Machine-learning estimates, not calculations

monoclinic hafnium oxide, defect pair of substitutional C on the Hf site and interstitial vanadium / ML-predicted HSE06 hybrid DFT / pairing energy (positive if bound) for C_Hf′′ + vanadium_i′ ⇌ (C_Hf-vanadium_i)′′′: 3.28 eV
4H-silicon carbide [P63mc, #186], defect pair of substitutional Sb on the Si site and substitutional vanadium on the Si site / ML-HSE06 hybrid DFT / pairing energy (positive if bound) for E_F at the VBM: -0.33 eV
beta-Si3N4 [P63/m], C on Si's site next to Zn on Si's site / ML-HSE06 hybrid DFT / pairing energy (positive if bound) for C_Si^• + Zn_Si^× ⇌ (C_Si-Zn_Si)^•: 1.11 eV
magnesium oxide [Fm-3m, #225], Cl–P defect pair (Cl_O–P_Mg) / ML-HSE06 hybrid DFT / pairing energy (positive if bound) for Cl_O^• + P_Mg^• ⇌ (Cl_O-P_Mg)^••: 0.24 eV
beta-Ga2O3 [C2/m], Al on Ga's site next to Ta on Ga's site / surrogate HSE06 hybrid DFT / pairing energy (positive if bound) for neutral pair from neutral constituents: 0.02 eV
ZB indium phosphide, La–O defect pair (La_In–O_P) / ML-HSE06 hybrid DFT / pairing energy (positive if bound) for E_F at midgap: 0.71 eV
wurtzite gallium nitride [P63mc, #186], Li–Cu defect pair (Li_Ga–Cu_i) / estimated HSE06 hybrid DFT / pairing energy (positive if bound) for Li_Ga′′ + Cu_i^• ⇌ (Li_Ga-Cu_i)′: 2.32 eV
rutile tin dioxide, Cu–F defect pair (Cu_i–F_i) / ML-predicted HSE06 hybrid DFT / pairing energy (positive if bound) for Cu_i^• + F_i′ ⇌ (Cu_i-F_i)^×: 0.84 eV